# Output of a DFT surrogate for known or invented materials (not first-principles results)

When strontium dissolved at low concentration in bcc W is calculated with ML-r²SCAN, the enthalpy of solution from the pure element is 6.27 eV.